# Estimates from a network trained on simulations for possibly hypothetical materials

When SrMnSn₂ (#11) is calculated with ML-DFT (r2SCAN), the states at the Fermi level is 0.334 per eV per atom. We ran ML-DFT (r2SCAN) on (H₃O)₃Mg₃(HCl)₃I₆ClF₂ (#8) and found that its net moment is 0.000 μB/atom. We ran ML-DFT (r2SCAN) on TiRh₅Al (#123) and found that its reflectance (dip in reflectance) is 57.4 %. We ran ML-DFT (r2SCAN) on Ba₃SbTe₂O₉ (#164) and found that its resistivity times mean free path is 52.0 ×10⁻¹⁶ Ω m². When IrRh₂B₄ (#71) is calculated with ML-DFT (r2SCAN), the daylight through a 10 nm film is 24.4 %. We ran ML-DFT (r2SCAN) on Pd6Pb2S (P-62m) and found that its lowest plasmon is 14.1 eV. When NiSi₃P₂ (#1) is calculated with ML-DFT (r2SCAN), the log moment slope with log volume is 1.86. We ran ML-DFT (r2SCAN) on Y2AgGe (Amm2) and found that its width of hyperbolic range is 0.000 eV. When Y₃Ga₃AlZn₂ (#189) is calculated with ML-DFT (r2SCAN), the highest plasma frequency is 3.36 eV. We ran ML-DFT (r2SCAN) on Sn₃Sc₂Zn₄ (#12) and found that its daylight through a 10 nm film is 16.4 %. We ran ML-r²SCAN+rVV10 shifted to the HSE06 gap on Cs3Rb9Cd2Br12Cl4 (Ccce) and found that its onset of direct absorption at 10 per μm is 5.52 eV. When ScCa₂Ta₃ (#123) is calculated with ML-DFT (r2SCAN), the elastic constant (C44) is 26.6 GPa.